# Output of a DFT surrogate for possibly hypothetical materials

According to ML-r2SCAN+rVV10, Na3SrCa2UB2S10 (P21/c) has a mh of 14.2 m0. At the ML-r2SCAN with HSE06 band edges level, a hydrogen interstitial defect (H_{i}) in tetragonal SrSnO3 (I4/mcm) (remark: further charges may be stable) shows a trap level Et − Ev (+/0) of 3.47 eV. At the ML-r2SCAN with HSE06 band edges level, C on P's site in BeZn2P2 (P42/nmc) (in the growth that favours it most) (remark: further charges may be stable) shows a defect formation energy E^f for a mid-gap Fermi level of 1.61 eV. At the ML-r2SCAN level, monoclinic CeSc2AlNi2Ge2 (C2/m) shows a modulus of rigidity (G) of 58 GPa. According to an ML model of the study of a defect (r2SCAN+rVV10, against HSE06's band edges), Cl on Se's site in Mg4Se3S (R3m) (remark: further charges may be stable) has a defect formation enthalpy at mid-gap EF under the growth conditions most favourable to the defect of -0.31 eV. According to ML-r2SCAN, CrB on H-terminated diamond(001) has an interfacial energy per unit area (γ_int) of 3.72 J/m^2. At the ML-DD-r2SCANH with spin-orbit coupling level, LiInBr4 (P21/c) shows a predicted band gap of 5.41 eV. At the ML-r2SCAN+rVV10 level, orthorhombic NbNi2Te2 (Pnma) shows a predicted band gap of 0.00 eV. At the ML-r2SCAN+rVV10 level, 1L α-In2Se3 (tetrahedral In down) supported on Ti2CCl2 shows a work per unit area to rigidly separate the interface of 0.22 J/m^2. At the ML-HSE06 level, Mg2ZnO3 (Cmc21) shows a predicted band gap of 4.30 eV. According to ML-HSE06 + spin-orbit coupling, the InGaSb (In content 75%)/HgMgTe (Hg content 56.25%) heterojunction, (110) orientation, at the in-plane lattice constant of In0.75Ga0.25Sb (remark: this method failed a lab check) has a barrier height for holes going from the first layer to the second layer of 0.66 eV. According to ML-r2SCAN, amorphous 91SiO2·5.8Al2O3·3.2TiO2 (remark: a learned potential made the glass) has a predicted Eg (with band tails) of 3.86 eV. According to an ML model of a dielectric-dependent hybrid + spin-orbit coupling, the KTaO3/PbZr0.5Ti0.5O3 heterojunction, (001) orientation, at the in-plane lattice constant of PbTiO3 (remark: this method failed a lab check) has a barrier height for holes going from the first layer to the second layer of -1.15 eV. According to ML-r2SCAN+rVV10, hexagonal Tl3OI (P63/mmc) has a formation energy from the elements of -0.71 eV atom⁻¹. At the ML-HSE06 + spin-orbit coupling level, the GaPSb (Sb content 62.5%)/CdMgS (Cd content 12.5%) heterojunction, (110) orientation, at the in-plane lattice constant of GaAs (remark: this method failed a lab check) shows a barrier height for electrons going from the first layer to the second layer of 0.31 eV. At the ML-r2SCAN level, orthorhombic Sr2BiAsO6 (Cmc21) shows an electronic contribution to the dielectric constant of 3.54. At the ML-r2SCAN level, non-crystalline B18Ca8Fe46Ni28 (remark: a learned potential made the glass) shows a mass density (ρ) of 6.67 g/cc. At the ML-r2SCAN with HSE06's shift level, glassy ZrScOxNy (Zr:Sc = 80:20, O:N = 43:57) (remark: a learned potential made the glass; this method failed a lab check) shows a predicted E_Tauc of 2.90 eV. At the ML-r2SCAN+rVV10 level, amorphous Hf89Ga11 oxide (remark: a learned potential made the glass) shows an E-modulus of 148 GPa. At the ML-r2SCAN level, orthorhombic Zr3BN5 (Pmmm) shows a mh of 0.82 m0. At the ML-r2SCAN level, triclinic Sr2AgCuF8 (P-1) shows a CBM effective mass of 20.6 m0. According to ML-r2SCAN, amorphous SiO2/HfO2 with an oxide layer of 50% Ag and 50% Tb (remark: a learned potential made the glass; this method failed a lab check; the HfO2 is largely crystalline) has a gate threshold voltage shift of -0.836 V. At the ML-r2SCAN level, glassy Hf0.77Al0.2La0.03O1.885 (remark: a learned potential made the glass) shows a static dielectric constant of 17.5. At the ML model of a dielectric-dependent hybrid + spin-orbit coupling level, the SrSnO3/PbZr0.5Ti0.5O3 heterojunction, (001) orientation, at the in-plane lattice constant of PbSn0.75Ti0.25O3 (remark: this method failed a lab check) shows a barrier height for electrons going from the first layer to the second layer of 0.40 eV. At the ML-r2SCAN+rVV10 level, monoclinic CsC7In3 (Pc) shows a modulus of rigidity (G) of 36.8 GPa. At the ML-r2SCAN level, rhombohedral ZrTi13SbPd5 (R-3m) shows a modulus of rigidity (G) of 63 GPa. At the ML-HSE06 + spin-orbit coupling level, the AlAsP (P content 6.25%)/Zn0.4375Cd0.3125Mg0.25S0.125Se0.875 heterojunction, (001) orientation, at the in-plane lattice constant of Zn0.75Cd0.25Se (remark: this method failed a lab check) shows a barrier height for electrons going from the first layer to the second layer of -0.35 eV. At the ML-HSE06 with spin-orbit coupling where it matters, over all directions level, tetragonal GaSiO3 (I41/a) (carriers: electrons) shows a CBM effective mass of 1.95 m0. According to ML-r2SCAN+rVV10, glassy Hf0.79Si0.13Al0.05Zr0.03O1.975 (remark: a learned potential made the glass) has an E-modulus of 138 GPa. At the ML-HSE06 + spin-orbit coupling level, the AlAs0.5P0.3125Sb0.1875/MgSTe (Te content 12.5%) heterojunction, (001) orientation, at the in-plane lattice constant of InAs0.0625P0.9375 (remark: this method failed a lab check) shows a barrier height for electrons going from the first layer to the second layer of 0.45 eV. At the ML-r2SCAN+rVV10 level, Pm-3n V3Ge(100) on Fm-3m Cu(111) (remark: this method failed a lab check) shows a work of interfacial separation of 3.35 J/m^2. At the ML-r2SCAN with HSE06 band edges level, the cesium self-interstitial (Cs_{i}) in cubic CsPaS3 (Pm-3m) (growth conditions most conducive to defect formation) (remark: further charges may be stable) shows a defect formation energy E^f for a mid-gap Fermi level of 2.33 eV.